Formula & Symmetry & Functional & Predicted band gap [eV] \\
\hline
ordered Rb$_{0.5}$K$_{1.5}$MgSn & Pm, no. 6 & ML-HSE06 & 0.37 \\
K2ScSb2S7 & P-1 & ML-HSE06 & 2.10 \\